Approximate values from a learned model for real and hypothetical materials (not simulated directly).

formula  space group  system  functional  diffusion barrier [eV]
TaTlB$_2$O$_6$  P4$_1$2$_1$2  vacancy-mediated Tl self-diffusion, ion charge: 1, path: the easiest  ML-r2SCAN on a learned potential's paths  0.85
Cs$_2$Hg  R$\bar{3}$m  vacancy-mediated Cs self-diffusion, path: the easiest  ML-r2SCAN on a learned potential's paths  0.26
NiB  Cmcm  B migration by the interstitial mechanism, path: the easiest  ML-r2SCAN on a learned potential's paths  0.94
Si$_2$GeO$_6$  C222  vacancy-mediated O self-diffusion, ion charge: -2, path: the easiest  ML-r2SCAN on a learned potential's paths  0.99